Values estimated by a neural network.

compound, space group, functional, result
AuUS3, R3c, ML-HSE, predicted VBM–CBM gap 1.53 eV
As₃Au₃SiZn₂, "C2/m, monoclinic", ML-r²SCAN, predicted VBM–CBM gap 0.00 eV
Pd₂PtSr₃(001) slab, "Pnma, orthorhombic", ML-r²SCAN, γ_surf 0.66 J/m^2
Ag3SbSeS, I213, ML-HSE, predicted VBM–CBM gap 1.00 eV